Surrogate-model predictions

Crystal; Space group; Case; Method; Result
wurtzite GaN; P63mc; Hf on Ga's site next to Hf on Ga's site; surrogate HSE06 hybrid DFT; binding energy of the complex for (Hf_Ga-Hf_Ga)^• formed from Hf_Ga^• + Hf_Ga^• + e⁻ (isolated defects minus complex) -0.17 eV
BN; F-43m; C on B's site next to Zn on B's site; ML-predicted HSE06 hybrid DFT; binding energy of the complex for E_F at the VBM (isolated defects minus complex) 0.38 eV